## La5MgBi4 in C2/m
ML-r2SCAN+rVV10 results
single-crystal elastic constant C44: 25.4 GPa

## monoclinic GeZn2 in C2/m, monoclinic
ML-DFT (r2SCAN) results
single-crystal elastic constant C44: 27.9 GPa

## TiTc2 in Fddd
ML-DFT (r2SCAN) results
single-crystal elastic constant C44: 77.0 GPa

## tetragonal Mg2Ni3Al in P4/mmm, tetragonal
ML-DFT (r2SCAN) results
single-crystal elastic constant C44: 98.1 GPa